* amorphous Hf72Cr28 oxide: ML-r2SCAN with HSE06's shift (remark: a learned potential made the glass; this method failed a lab check) estimated Tauc optical gap 3.86 eV
* amorphous Si42Ca39La19 oxide: ML-r2SCAN with HSE06's shift (remark: a learned potential made the glass; this method failed a lab check) estimated Tauc optical gap 6.17 eV
* amorphous Ge21As14In65: ML-r2SCAN with HSE06's shift (remark: a learned potential made the glass; this method failed a lab check) estimated Tauc optical gap 0.39 eV
* amorphous Ga36Se49S15: ML-r2SCAN with HSE06's shift (remark: a learned potential made the glass; this method failed a lab check) estimated Tauc optical gap 1.89 eV
* amorphous Ge55Sn15Te20S10: ML-r2SCAN with HSE06's shift (remark: a learned potential made the glass; this method failed a lab check) estimated Tauc optical gap 0.33 eV
* amorphous Si86Y14 oxynitride with 78% N: ML-r2SCAN with HSE06's shift (remark: a learned potential made the glass; this method failed a lab check) estimated Tauc optical gap 4.43 eV
* amorphous Ni46La39Zr15 oxynitride with 13% N: ML-r2SCAN with HSE06's shift (remark: a learned potential made the glass; this method failed a lab check) estimated Tauc optical gap 3.54 eV
* a-Sr$_{0.41}$Ta$_{0.3}$Al$_{0.19}$Si$_{0.1}$O$_{x}$N$_{y}$ (N/(N+O) = 0.42): ML-r2SCAN with HSE06's shift (remark: a learned potential made the glass; this method failed a lab check) estimated Tauc optical gap 3.73 eV